crystal  symmetry  case  functional  result
orthorhombic La₂SiO₄Se  No. 57  evaluated at temperature T = 300 K  ML-r²SCAN  lattice thermal conductivity in 100 nm grains 1.81 W/(m K)
tetragonal tin monoxide (001)/cubic cadmium telluride (110)  -  -  ML-r2SCAN+rVV10  interface dipole -0.41 eV
monoclinic Sc₆Co₄PdSe₅S₈  No. 12  -  ML-r²SCAN  interband ε2 (1.5 eV) 7.4
YRuB4  Pbam  -  ML-r²SCAN  interband ε2 (0.75 eV) 21.8